Neural-network predictions for possibly hypothetical materials:

With ML-r2SCAN with hybrid band edges, we obtain for a-Nb2Si2O9 on a monolayer WSe2 substrate (remark: a learned potential made the glass; this method failed a lab check) a conduction band offset (CBO, Nb2Si2O9 relative to WSe2) of -0.03 eV.